Estimates for ideal, clean interfaces

We ran estimated r²SCAN+rVV10 on a ScAl₃(110)/Ag₂F(011̄1) junction and found that its work of separation is 2.61 J/m².
When a Pd₂Si(112̄1)/Mo₅Si₃(110) junction is calculated with estimated r²SCAN+rVV10, the work of separation is 3.65 J/m².
We ran estimated r²SCAN+rVV10 on a LaCuO₃(101̄4)/hexagonal GaN(112̄0) junction (remark: this method failed a lab check: work of separation) and found that its work of separation is 1.9 J/m².
When a Bi₄Se₃(0001)/Bi₂Ir₂O₇(100) junction is calculated with estimated r²SCAN+rVV10, the work of separation is 0.6 J/m².
We ran estimated r²SCAN+rVV10 on a SrCuAs(112̄0)/KSmS₂(0001) junction and found that its work of separation is 0.56 J/m².
We ran estimated r²SCAN+rVV10 on a Rh(110)/KAuO₂(001) junction (remark: this method failed a lab check: work of separation) and found that its work of separation is 0.46 J/m².
When an Yb(100)/Si(110) junction is calculated with estimated r²SCAN+rVV10 (remark: this method failed a lab check: work of separation), the work of separation is 2.79 J/m².
We ran estimated r²SCAN+rVV10 on an YSe(100)/Pb₂ZrTiO₆(110) [perovskite (100)] junction (remark: this method failed a lab check: work of separation) and found that its work of separation is 2.14 J/m².
When a Hf(101̄1)/Ni₃N(112̄1) junction is calculated with estimated r²SCAN+rVV10, the work of separation is 5.75 J/m².
When a LiCl(100)/CuCrO₂(112̄0) junction is calculated with estimated r²SCAN+rVV10, the work of separation is 0.7 J/m².
We ran estimated r²SCAN+rVV10 on the Ta(110)/spinel-structured ZnGa₂O₄(001) interface (remark: this method failed a lab check: a work of adhesion's change between two substrates) and found that its work of separation is 2.06 J/m².
We ran estimated r²SCAN+rVV10 on a HgIn(101̄4)/Ba₃SnO(100) junction and found that its work of separation is 1.46 J/m².
When an AlB2-type YSi₂(112̄0)/Ag(100) junction is calculated with estimated r²SCAN+rVV10, the work of separation is 1.65 J/m².
We ran estimated r²SCAN+rVV10 on a BaWO₄(001)/MgAl₂Se₄(0001) junction and found that its work of separation is 0.25 J/m².
We ran estimated r²SCAN+rVV10 on a HfH₂(101)/KNO₃(112̄0) junction (remark: this method failed a lab check: work of separation) and found that its work of separation is 0.77 J/m².
We ran estimated r²SCAN+rVV10 on a Nb₆C₅(110)/TlInSe₂(100) junction (remark: this method failed a lab check: work of separation) and found that its work of separation is 1.93 J/m².